# A fitted model's guesses for known or invented materials (not simulated directly)

With ML-r²SCAN+rVV10, we obtain for bilayer IrI₃ (remark: this method failed a lab check) a work of separation of 0.251 J m⁻².
Calculations on a SnTe(100)/TbN(100) stack with ML-r²SCAN+rVV10 (remark: this method failed a lab check) yield a work of separation of 0.78 J m⁻².
With ML-HSE06+D3, we obtain for Cu₃TaTe₂S₂ (Cmm2) a ΔEf of -0.51 eV atom⁻¹.
With ML-r²SCAN+rVV10 with HSE06 band edges, we obtain for a ZrSi₂(010)/HfSe₂(0001) Schottky contact (remark: this method failed a lab check) a barrier height ΦBn of 0.13 eV.